Surrogate-model predictions

formula; functional; remark; interface separation energy [J/m2]
Cmcm ScGe2(010) on Pm-3m PrHg(111); ML-r²SCAN+rVV10; -; 2.3
CaMg2N2(10-11) covered by KBrO3(11-20); ML-r²SCAN+rVV10; -; 0.7
Sr3GeO(010) covered by Cu3Au(100); ML-r²SCAN+rVV10; this method failed a lab check: work of separation; 1.3
Ti2Se(110) covered by PtSi(100); ML-r²SCAN+rVV10; -; 3.5
CaAg(010) covered by CoSn2(100); ML-r²SCAN+rVV10; -; 1.9
MnPS3(001) covered by Nb2C(011); ML-r²SCAN+rVV10; this method failed a lab check: work of separation; 1.8
BaS3(100) covered by Ir(111); ML-r²SCAN+rVV10; this method failed a lab check: work of separation; 2.2
tetragonal YSi2(101) covered by TmMg(100); ML-r²SCAN+rVV10; -; 2.7